Surrogate-model predictions

ML-estimated r²SCAN+rVV10 run on Re(10-10) grown on BeO2H2(001) (remark: this method failed a lab check: work of separation) finished: work of separation = 0.77 J/m²
ML-estimated r²SCAN+rVV10 run on PrMg(111) grown on Pd(111) finished: work of separation = 3.95 J/m²
ML-estimated r²SCAN+rVV10 run on Hf2Si(101) grown on NiSb(10-10) finished: work of separation = 2.81 J/m²
ML-estimated r²SCAN+rVV10 run on Pm-3m CoAl(100) on Pm-3n W(100) finished: work of separation = 6.21 J/m²